Surrogate-model predictions for possibly hypothetical materials (not simulated directly).

Mg3In2Te6 (R3) / ML-r2SCAN+rVV10 and r2SCAN / largest longitudinal component of the piezoelectric stress tensor in any direction 0.19 C/m2
As₂AuCs₂MgRhTe (No. 121) / ML-r²SCAN / largest longitudinal component of the piezoelectric stress tensor in any direction 0.11 C/m2
MnNO₅Ta₂ (No. 31) / ML-r2SCAN+U and HSE06 / largest longitudinal component of the piezoelectric stress tensor in any direction 2.00 C/m2
ZnAl2SSe3 (P1) / ML-r2SCAN+rVV10 and r2SCAN / largest longitudinal component of the piezoelectric stress tensor in any direction 0.15 C/m2
Ga₇InP₈ (No. 1) / ML-r²SCAN / largest longitudinal component of the piezoelectric stress tensor in any direction 0.15 C/m2
CuNaS₇Si₃ (No. 144) / ML-r²SCAN / largest longitudinal component of the piezoelectric stress tensor in any direction 0.28 C/m2
BeSe₄Zn₃ (No. 121) / ML-r²SCAN / largest longitudinal component of the piezoelectric stress tensor in any direction 0.04 C/m2
BaAg2SnSe3S (P1) / ML-r2SCAN+rVV10 and r2SCAN / largest longitudinal component of the piezoelectric stress tensor in any direction 0.21 C/m2
Ag₂BaOSe₃Si (No. 1) / ML-r2SCAN+rVV10 and r2SCAN / largest longitudinal component of the piezoelectric stress tensor in any direction 0.30 C/m2
As₂CdCuLa (No. 156) / ML-r²SCAN / largest longitudinal component of the piezoelectric stress tensor in any direction 0.46 C/m2
Ba2MgSi4B2O14 (I-42m) / ML-r²SCAN / largest longitudinal component of the piezoelectric stress tensor in any direction 0.19 C/m2
CsP₂S₉Sm (No. 4) / ML-r²SCAN / largest longitudinal component of the piezoelectric stress tensor in any direction 0.12 C/m2
Cd₃Li₄Se₆Zn (No. 24) / ML-r2SCAN+rVV10 and r2SCAN / largest longitudinal component of the piezoelectric stress tensor in any direction 0.18 C/m2
AuMoO₆Ta (No. 102) / ML-r2SCAN+U and HSE06 / largest longitudinal component of the piezoelectric stress tensor in any direction 0.77 C/m2
CoIrLaO₆ (No. 149) / ML-r2SCAN+U and HSE06 / largest longitudinal component of the piezoelectric stress tensor in any direction 0.30 C/m2
magnesium orthostannate (Mg₂SnO₄) (No. 91) / ML-r2SCAN+U and HSE06 / largest longitudinal component of the piezoelectric stress tensor in any direction 0.00 C/m2